| Compound | Symmetry | Case | Theory | Remark | Result |
|---|---|---|---|---|---|
| PtTe2(0001)/PbI2(0001) [4H polytype] interface | - | - | ML-r2SCAN+rVV10 | this method failed a lab check | interfacial work of separation 0.23 J m-2 |
| tetragonal Al2 As2 O1 Pr2 | No. 139 | - | ML-r²SCAN | - | modulus of rigidity (G) 49 GPa |
| monoclinic H8 K1 N1 O8 P2 | No. 14 | - | ML-r2SCAN+rVV10 | - | bulk modulus 30.9 GPa |
| rhombohedral B2 Ge1 Ni1 O6 | No. 148 | - | ML-r2SCAN+U | - | bulk modulus 193 GPa |
| monoclinic Ge1 Ti3 | No. 8 | - | ML-r²SCAN | - | plasma frequency 1.61 eV |
| amorphous Si0.6Mg0.4O1.45Ti0.36 on GaN | - | - | ML-r2SCAN with hybrid band edges | a learned potential made the glass; this method failed a lab check | conduction-edge offset (Si0.6Mg0.4O1.45Ti0.36 minus GaN) 2.08 eV |
| Mn | I-43m | dilute In solute | ML-r²SCAN | - | heat of solution ΔH_sol from the pure element -0.15 eV |
| ZrSe3(001)/GdGaO3(100) interface | - | - | ML-r2SCAN+rVV10 | this method failed a lab check | interfacial work of separation 0.42 J m-2 |
| tetragonal Ga2 Ge3 Si7 Zr2 | No. 97 | (100) face | ML-r²SCAN | - | γ_surf 1.13 J m-2 |
| amorphous SiSbTeSe (atomic ratio Si:Sb:Te:Se = 4:5:75:16) | - | - | ML-r2SCAN+D3 | a learned potential made the glass | form. energy 0.06 eV atom⁻¹ |
| hexagonal Mg (elemental magnesium) | No. 194 | dilute Ag solute | ML-r²SCAN | - | heat of solution ΔH_sol from the pure element -0.14 eV |
| monoclinic Au2 Ca2 Se6 | No. 14 | (010) face, from the bulk band edges | ML-r²SCAN | - | ionisation energy 5.27 eV |
| monoclinic H6 Na1 V1 | No. 12 | - | ML-r²SCAN | - | clamped-ion permittivity ε∞ computed with the r2SCAN functional 4.09 |
| ZrNiSi3 | Cmmm | - | ML-r²SCAN | - | modulus of rigidity (G) 101 GPa |
| triclinic C6H16N2O7P2Zn | No. 2 | - | ML-r2SCAN+rVV10 | - | hole effective mass mh* 9.6 m₀ |
| orthorhombic Be1 S2 Zn1 | No. 31 | - | ML-r2SCAN+rVV10 | - | bulk modulus 89 GPa |